compound & symmetry & case & method & remark & result \\
\hline
FeP$_{4}$ & P2$_{1}$/c & silicon substituting for phosphorus (SiP), growth conditions most conducive to defect formation & ML-r2SCAN with HSE06 band edges & further charges may be stable & defect formation energy at mid-gap 0.69 eV \\
ilmenite-type CaSnO$_{3}$(01-12) on tetragonal MoSi$_{2}$(001), fit 4 & - & - & ML-r2SCAN+rVV10 & this method failed a lab check & work of separation 2.09 J m-2 \\
melt-quenched amorphous In$_{2}$O$_{3}$–ZnO–MgO (32.5 mol% In$_{2}$O$_{3}$, 51.7 mol% ZnO, 15.9 mol% MgO) & - & - & ML-r2SCAN+rVV10 & a learned potential made the glass & tensile modulus 105 GPa \\
Zr$_{4}$C$_{3}$O & R-3m & - & ML-r2SCAN+rVV10 & - & compression modulus 220 GPa \\
Ba$_{2}$NbIn & R3m & - & ML-r2SCAN+rVV10 & - & plasma frequency 1.89 eV \\
HfRhCu(011) surface & Imma & - & ML-r²SCAN & - & E$_{surf}$ 2.08 J m-2 \\
Sc$_{3}$InTe$_{6}$ & R3 & iron substituting for indium (FeIn), growth conditions most conducive to defect formation & ML-r2SCAN with HSE06 band edges & further charges may be stable & defect formation energy at mid-gap 0.44 eV \\
melt-quenched amorphous SiO$_{2}$–SnO$_{2}$ (68 mol% SiO$_{2}$, 32 mol% SnO$_{2}$) & - & - & ML-r2SCAN+rVV10 & a learned potential made the glass & tensile modulus 70 GPa \\
C$_{15}$H$_{18}$O$_{4}$S(010) surface & P-1 & - & ML-r²SCAN & - & E$_{surf}$ 0.04 J m-2 \\
Ba$_{3}$MgSi$_{8}$(10-14) surface & R32 & - & ML-r²SCAN & - & E$_{surf}$ 0.69 J m-2 \\
WS$_{2}$ monolayer contacted by Mo(100) & - & - & ML-r2SCAN+rVV10 with HSE06 band edges & this method failed a lab check & barrier height Φ$_{Bn}$ 0.70 eV \\
Ta$_{4}$Nb$_{2}$Hg$_{3}$O$_{18}$ & Pna2$_{1}$ & evaluated at temperature T = 300 K & ML-r2SCAN+U & - & lattice thermal conductivity without isotope scattering 1.54 W/(m K) \\
Y2SnSe & I41/amd & (001) surface & ML-r²SCAN & - & work function Φ 3.83 eV \\
ScCoIrB2 & I-4m2 & neutral Co vacancy, Co-rich & ML-r²SCAN & - & defect formation enthalpy ΔH$_{f}$ 1.95 eV \\
melt-quenched amorphous Ge$_{22}$Si$_{6}$As$_{23}$Se$_{49}$ (at.%) & - & - & an ML model of a learned potential & - & density 4.18 g/cc \\
Sr$_{6}$Al$_{9}$Co$_{23}$Si$_{12}$B$_{6}$ & Cmcm & - & ML-r²SCAN & - & predicted energy band gap 0.00 eV \\
NaMgF$_{3}$ & Pnma & - & ML-r2SCAN+U and HSE06 & - & ion-clamped dielectric constant 1.90 \\
SrCa$_{8}$Mg$_{4}$ & I4/mmm & - & ML-r²SCAN & - & enthalpy of formation -0.01 eV per atom \\
melt-quenched amorphous P$_{2}$O$_{5}$–ZrO$_{2}$ (92.3 mol% P$_{2}$O$_{5}$, 7.7 mol% ZrO$_{2}$) & - & - & ML-r2SCAN with HSE06's shift & a learned potential made the glass; this method failed a lab check & predicted Tauc gap 6.41 eV \\
ZnW$_{2}$O$_{6}$ & Pmn2$_{1}$ & neutral zinc vacancy (VZn), Zn-rich chemical potentials & ML-r²SCAN & - & defect formation enthalpy ΔH$_{f}$ 1.24 eV \\
KTaO3/NaSbO3 on SrZrO3(001) & - & - & an ML model of a dielectric-dependent hybrid with spin–orbit coupling & this method failed a lab check & conduction band offset E$_{c}$(NaSbO$_{3}$) − E$_{c}$(KTaO$_{3}$) -1.46 eV \\
PbMoO$_{4}$ & P-1 & - & ML-r²SCAN & - & effective mass of holes 1.82 m0 \\
PbI$_{2}$ monolayer contacted by Re(0001) & - & - & ML-r2SCAN+rVV10 & - & unrelaxed separation energy per unit area 0.68 J m-2 \\
Ga$_{0.875}$Al$_{0.125}$As–Ge$_{0.21875}$Si$_{0.78125}$ heterointerface on a (001) InP substrate & - & - & ML-HSE06 with spin–orbit coupling & this method failed a lab check & conduction band offset E$_{c}$(Si$_{0.78125}$Ge$_{0.21875}$) − E$_{c}$(Al$_{0.125}$Ga$_{0.875}$As) -0.39 eV \\